compound & space group & system & functional & remark & result \\
\hline
yttrium fluoride (001)–bismuth(0001) interface & - & - & ML-r2SCAN+rVV10 with HSE06 band edges & - & n-type barrier height 4.44 eV \\
Sn$_4$BeY$_2$Ba$_3$O$_{15}$ & P-1 & - & ML-r²SCAN & - & incompressibility 129 GPa \\
MnSi$_3$ & I4/mmm & (101) face & ML-r²SCAN & - & workfunction 4.75 eV \\
glassy C-H (13 at.% H, balance C, density 2.308 g/cm³) & - & - & ML-r2SCAN+rVV10 & a learned potential made the glass & modulus of elasticity 292 GPa \\
Be$_2$Ti$_5$O$_6$F$_{12}$ & I4$_1$/acd & - & ML-G0W0 with spin-orbit coupling & - & predicted energy gap 5.54 eV \\
MgS$_{0.375}$Se$_{0.625}$/Hg$_{0.25}$Cd$_{0.75}$S$_{0.4375}$Se$_{0.5625}$ interface, strained to InP (110) & - & - & ML-HSE06 + SOC & this method failed a lab check & E$_c$(second layer) - E$_c$(first layer) -1.51 eV \\
thorium dioxide (111)–CuPd(110) interface & - & - & ML-r2SCAN+rVV10 & this method failed a lab check & work of separation 1.25 J/m^2 \\
amorphous Ge11Te46S38Se5 & - & - & ML-r²SCAN & a learned potential made the glass & low-frequency dielectric constant 17.8 \\
GaFe$_3$Si$_3$GeRu$_4$ & R3m & - & ML-r²SCAN & - & predicted energy gap 0.00 eV \\
Pt$_3$NiY$_3$SrO$_7$ & P4/mmm & - & ML-r²SCAN & - & plasma energy ħω_p 3.52 eV \\
Al$_2$Au$_2$Pr & P4/nmm & (112) face & ML-RPBE & - & H adsorption energy (RPBE) -0.35 eV \\
Zr$_3$SbN & Cmcm & (010) face & ML-r²SCAN & - & r2SCAN-calculated adsorption energy E$_{ads}$ for H$_2$O -1.13 eV \\